Calculated results with some random noise added

According to approximate HSE06, the +1 state of the B interstitial in Ge in Fd-3m (diamond-cubic) has a migration barrier (in all three dimensions) of 0.44 eV.
At the approximate r2SCAN level, interstitial Ar diffusion in TiO2 in I41/amd (anatase, charge 0) shows a hopping barrier for long-range diffusion (in all three dimensions) of 0.4 eV.
According to approximate HSE06, N on the O site paired with a O vacancy with charge +1 in HfO2 in Pca21 (polar orthorhombic) has a hopping barrier for long-range diffusion (along [0 0 1]) of 1.59 eV.
At the approximate HSE06 level, migration of interstitial Cr in AlN in P63mc (wurtzite, charge +3, unpaired electrons: 3) shows a rate-limiting migration barrier (within the (0 0 1) plane) of 2.01 eV.
At the approximate HSE06 level, Zn interstitial in charge state 0 in Si in Fd-3m (diamond-cubic) shows a rate-limiting migration barrier (in all three dimensions) of 1.15 eV.
At the approximate HSE06 level, the 0 state of diffusing Ar interstitials in ZnS in F-43m (zinc-blende) (remark: The lowest form's or the saddle's largest moves, in the smaller cell and then in HSE06, add up to over 0.8 Å, so HSE06's value is less sure) shows a migration barrier (in all three dimensions) of 0.21 eV.
According to approximate HSE06, O on interstitial sites [-2] in AlAs (zinc-blende) has a diffusion barrier (in all three dimensions) of 1.79 eV.
According to approximate r2SCAN, the +1 state of Cl interstitial in Ga2O3 (β-phase) has a kinetic barrier to long-range diffusion (along [0 1 0]) of 0.3 eV.
At the approximate r2SCAN level, Cr_int^0 in ZnTe (zinc-blende, unpaired electrons: 4) (remark: The search reached its limit of time before it had tried every likely hop, so a lower path is likelier than usual; In r2SCAN, at the highest saddle, a mostly filled level lies 0.15 eV above the host's conduction edge, so with that method's gap the defect may not hold this charge there; The lowest form's or the saddle's largest moves, in the smaller cell and then in HSE06, add up to over 0.8 Å, so HSE06's value is less sure) shows an energy barrier for diffusion (excluding formation) (in all three dimensions) of 1.19 eV.
According to approximate r2SCAN, Ca_int with charge +2 in Sc2O3 (bixbyite) has a long-range migration barrier (in all three dimensions) of 2.47 eV.
According to approximate r2SCAN, B-site Sn with an adjacent B vacancy in the -2 charge state in BAs in F-43m (zinc-blende) (remark: The r2SCAN search in 216 sites also met a path whose top is at only about 3.6 eV) has a migration barrier (in all three dimensions) of 4.44 eV.
According to approximate HSE06, the +1 state of the K interstitial in In2O3 in Ia-3 (bixbyite) has a kinetic barrier to long-range diffusion (in all three dimensions) of 1.62 eV.
At the approximate r2SCAN level, the Co_Ir–V_Ir complex in fcc Ir shows a migration barrier (in all three dimensions) of 1.99 eV.
According to approximate r2SCAN, La(i)^+3 in YOF in R-3m (rhombohedral) (remark: In r2SCAN the search met a form with two or more host atoms on other elements' sites, 3.7 eV under the path's top) has an activation energy for migration (within the (0 0 1) plane) of 3.87 eV.
According to approximate r2SCAN, In(W) diffusing via V(W) in W in Im-3m (bcc) has a migration barrier (in all three dimensions) of 2.43 eV.
At the approximate HSE06 level, interstitial calcium diffusion in MgO in Fm-3m (rock-salt, charge +2) (remark: r2SCAN's barrier changed by -0.37 eV from the smaller supercell to the larger, so it may not be converged in the cell's size; In r2SCAN a form with the displaced host atom further from the guest, or the host further rearranged, lies up to 0.2 eV below the lowest compact form) shows a migration enthalpy (in all three dimensions) of 2.1 eV.
At the approximate HSE06 level, Ca_In–V_In pair carrying total charge -4 in InP in F-43m (zinc-blende) (remark: The guest and the vacancy have formal charges of one sign, so they may repel, and be kept together only by the definition) shows an activation energy for migration (in all three dimensions) of 1.71 eV.
At the approximate HSE06 level, S on O moving with a neighbouring V_O in charge state +2 in Al2O3 (corundum) shows a hopping barrier for long-range diffusion (in all three dimensions) of 2.61 eV.
At the approximate HSE06 level, As_N with a neighbouring V_N with charge +1 in BN in F-43m (zinc-blende) shows a hopping barrier for long-range diffusion (in all three dimensions) of 7.2 eV.
At the approximate r2SCAN level, vacancy-assisted S on N sites (with V_N), q = +2 in β-Si3N4 shows a long-range migration barrier (in all three dimensions) of 5.13 eV.
According to approximate r2SCAN, migration of interstitial Ge in SiC in F-43m (3C, charge 0) has a migration barrier (in all three dimensions) of 1.77 eV.
According to approximate r2SCAN, the 0 state of the interstitial Cu atom in Si2N2O (orthorhombic, unpaired electrons: 1) has a diffusion barrier (along [0 0 1]) of 0.77 eV.
At the approximate r2SCAN level, B interstitial in charge state -1 in SiO2 in P3221 (α-quartz) (remark: The r2SCAN search in the smaller supercell gave a path whose top lies 0.4 eV above this path's highest saddle in that same cell) shows an activation energy for migration (in all three dimensions) of 2.88 eV.
According to approximate r2SCAN, the 0 state of diffusing C interstitials in GaAs (zinc-blende, unpaired electrons: 2) (remark: The search reached its limit of time before it had tried every likely hop, so a lower path is likelier than usual; If the spin changes on the way, to 0 unpaired electrons, the barrier in r2SCAN could be as low as 0.86 eV; If the spin changes on the way, to 0 unpaired electrons, the barrier in HSE06 could be as low as 0.87 eV) has an activation energy for migration (in all three dimensions) of 0.7 eV.
At the approximate HSE06 level, Cl_O with a neighbouring V_O in charge state +1 in rutile GeO2 shows a kinetic barrier to long-range diffusion (in all three dimensions) of 4.63 eV.
According to approximate DFT-r2SCAN, vanadium interstitial migration in wurtzite ZnO (triply positive, unpaired electrons: 2) (remark: In r2SCAN a form with the displaced host atom further from the guest, or the host further rearranged, lies up to 0.3 eV below the lowest compact form) has an E_mig for 3D diffusion of 1.25 eV.
At the approximate r2SCAN level, As interstitial in charge state +3 in GaN in P63mc (wurtzite) shows a migration energy (within the (0 0 1) plane) of 0.86 eV.
At the approximate r2SCAN level, Co on interstitial sites carrying total charge +1 in C in Fd-3m (diamond-cubic, unpaired electrons: 2) shows a long-range migration barrier (in all three dimensions) of 0.35 eV.
At the approximate r2SCAN level, diffusing La interstitials with charge +3 in SnO (tetragonal) (remark: In r2SCAN a form with the displaced host atom further from the guest, or the host further rearranged, lies up to 0.3 eV below the lowest compact form) shows a migration barrier (within the (0 0 1) plane) of 1.46 eV.
According to approximate r2SCAN, Re hopping via vacancies in ZrN in Fm-3m (rock-salt, on Zr's site, paired with a vacancy of Zr) (remark: The lowest form has the vacancy as far from the guest as the definition allows, so they may repel, and be kept together only by the definition) has a rate-limiting migration barrier (in all three dimensions) of 3.66 eV.